Learned estimates of DFT results for known or invented materials

R-3m RbLuO2(10-11) on F-43m CdTe(110), fit 2 | ML-r²SCAN+rVV10 with HSE06 band edges | E_v(RbLuO2) - E_v(CdTe) -1.0 eV
F-43m ScPdSb(110) on Cmme Pb2OClF(001), fit 2 | ML-r²SCAN+rVV10 with HSE06 band edges | E_v(ScPdSb) - E_v(Pb2OClF) 3.2 eV
I4/mcm SrS2(001) on Cmce BaSiN2(010) | ML-r²SCAN+rVV10 with HSE06 band edges | E_v(SrS2) - E_v(BaSiN2) -1.4 eV
P42/mnm ZnF2(110) on P21/c Ca3WO6(10-1) | ML-r²SCAN+rVV10 with HSE06 band edges | E_v(ZnF2) - E_v(Ca3WO6) -1.4 eV
Ca3Ti2O7(110)/SrCO3(101) stack | ML-r²SCAN+rVV10 with HSE06 band edges | E_v(Ca3Ti2O7) - E_v(SrCO3) 0.6 eV
Si2N2O(010)/Ca2Pt3O8(0001) stack | ML-r²SCAN+rVV10 with HSE06 band edges | E_v(Si2N2O) - E_v(Ca2Pt3O8) -0.3 eV
Fm-3m KBr(100) on P42/mnm MgTa2O6(100) | ML-r²SCAN+rVV10 with HSE06 band edges | E_v(KBr) - E_v(MgTa2O6) 1.0 eV
F-43m CuI(100) on Fd-3m Ge(100), fit 3 | ML-r²SCAN+rVV10 with HSE06 band edges | E_v(CuI) - E_v(Ge) -0.7 eV
LaInO3(100)/ZrOS(110) stack, coincidence cell 2 | ML-r²SCAN+rVV10 with HSE06 band edges | E_v(LaInO3) - E_v(ZrOS) -1.2 eV
ZnAs2(010)/CaPtO3(110) stack | ML-r²SCAN+rVV10 with HSE06 band edges | E_v(ZnAs2) - E_v(CaPtO3) 0.6 eV
AlF3(01-12)/As2Te3(001) stack | ML-r²SCAN+rVV10 with HSE06 band edges | E_v(AlF3) - E_v(As2Te3) -7.2 eV
InP(110)/ZnN6(011) [Fddd] stack | ML-r²SCAN+rVV10 with HSE06 band edges | E_v(InP) - E_v(ZnN6) 1.8 eV